# A fitted model's guesses for known or invented materials

When β-Al0.25In0.5Ga1.25O3/β-Al0.75Ga1.25O3 on β-Ga2O3(010) is calculated with an ML model of a dielectric-dependent hybrid + spin-orbit coupling (remark: this method failed a lab check), the valence-band offset (first layer minus the second layer) is 0.1 eV.
We ran ML-HSE06 on nitrogen substituting for oxygen (N_O) in Cu2RuO4 in P4_1 (remark: further charges may be stable) and found that its transition level ε(1+/0) measured from the VBM is 0.3 eV.
We ran ML-HSE06 + spin-orbit coupling on an In0.125Ga0.875Sb/In0.25Al0.75As heterostructure, pseudomorphic on GaAs0.5Sb0.5(001) (remark: this method failed a lab check) and found that its conduction-band offset (second layer minus the first layer) is 0.0 eV.
When monoclinic LuNbO4(110) on a cubic SrZrO3(100) substrate, coincidence cell 4 is calculated with ML-r²SCAN+rVV10 (remark: this method failed a lab check), the interfacial work of separation is 2.0 J m⁻².
When Ra3Si4O10(O2) in Cc is calculated with ML-r²SCAN+rVV10, the effective mass of electrons is 2.5 m_e.
We ran ML-r²SCAN on the (13-1) surface of AgGe3Te4 in Pm and found that its surface energy per unit area is 0.2 J m⁻².
When FrLiCeBr6 in P-31c is calculated with ML-HSE06, the predicted band-gap energy is 2.6 eV.
We ran ML-r²SCAN+rVV10 with HSE06 band edges on a film of cubic ScF3(110) on cubic Ge(100), coincidence cell 3 and found that its valence-band offset (film minus the substrate) is -6.6 eV.
We ran ML-r²SCAN on amorphous W/Hf-doped SnO2 (7 cation % W and 6 cation % Hf) (remark: a learned potential made the glass) and found that its static relative permittivity is 15.
We ran ML-r²SCAN+U on Ni2Mn3O7 in P-1 and found that its effective mass of electrons is 1.9 m_e.
We ran ML-r²SCAN+rVV10 on amorphous Sn57Sc24In10Ga9 oxide (remark: a learned potential made the glass) and found that its Young modulus is 129 GPa.
We ran ML-r²SCAN+rVV10 on HgZn3Se2S2 in C2 (temperature: 300) and found that its isotope-pure κ_ph at room temperature, averaged over directions (BTE, r2SCAN) is 2.7 W/mK.
When FrNa2LaTa2O8 in Cmcm is calculated with ML-r²SCAN, the effective mass of electrons is 0.6 m_e.
We ran ML-HSE06 on Pt2Br3F5 in P-1 and found that its predicted band-gap energy is 2.2 eV.
We ran ML-r²SCAN+rVV10 on the (111) surface of Rb2Te (rubidium telluride) in Fm-3m and found that its surface energy per unit area is 0.2 J m⁻².
We ran ML-r²SCAN on Dy3Cu4Ge4 in Immm (remark: 4f levels left out) and found that its predicted band-gap energy is 0.0 eV.